Estimates, from a fitted model

# ML-estimated bandgap [electronvolts]; ML-estimated room-temperature thermal conductivity [W/(cm K)]; ML-estimated modulus of rigidity [GPa]; ML-estimated Debye temperature [K]; ML-estimated microhardness [GPa]
CuB0.952O0.88N0.952Br0.12 is 2.53 0.043 38.7 418 7.1
Bi₂SeBr₂O₁₁ is 3.79 0.010 20.9 241 2.25
Ba₂V₂CdRh₂O₁₁ is 1.67 0.019 38.9 344 6.1
K₀.₂Tl₁.₈SiSe₃ is 1.84 0.0040 8.6 131 0.85
NdB(SbO₄)₂ is 3.49 0.041 53 408 6.9
Cs₃Sb₁.₁Bi₀.₉Cl₉ is 2.81 0.0031 7.8 150 0.69
K₂Pb₃C₂.₈Ag₀.₂O₉F₂ is 4.00 0.009 20.8 256 1.76
Sc₀.₀₃In₀.₉₇N is 1.13 0.45 57 389 8.2